Values estimated by a neural network for possibly hypothetical materials (not calculations).

formula & space group & case & method & remark & result \\
\hline
ZnTe/Al$_{0.125}$In$_{0.875}$As heterostructure, coherently strained to (110)-oriented InAs & - & - & ML-HSE06+SOC & this method failed a lab check & electron barrier from the first layer into the second -1.46 eV \\
a-W$_{81}$La$_{19}$ & - & - & ML-r2SCAN meta-GGA & a learned potential made the glass & density 14.14 g/cm³ \\
potassium lithium uranium telluride (KLiUTe$_{3}$) & Cmcm & - & ML-r2SCAN+rVV10 & - & shear modulus 13.3 GPa \\
Sn$_{3}$GeO$_{8}$ & Immm & H interstitial defect (H$_\text{i}$) & an ML model of the study of a defect (r2SCAN, against HSE06's band edges) & further charges may be stable & defect's formation energy in mid-gap, under the growth that favours it -0.49 eV \\
rhombohedral sodium azide & - & - & ML-r2SCAN, quasi-harmonic to first order & - & mean linear thermal expansion at 300 K by r2SCAN 36.9 10⁻⁶/K \\
PbF$_{2}$(111)/Cu(001) interface & - & - & ML-r2SCAN+rVV10 with HSE06 band edges & - & electron barrier 2.16 eV \\
Rh in Al at 450 K & - & - & ML-r2SCAN meta-GGA & - & free energy of segregation to grain boundaries -0.52 eV \\
β-Al0.75In0.5Ga0.75O3/β-Al0.75In0.25GaO3 on β-AlGaO3(010) & - & - & an ML model of a dielectric-dependent hybrid+SOC & this method failed a lab check & electron barrier from the first layer into the second 0.65 eV \\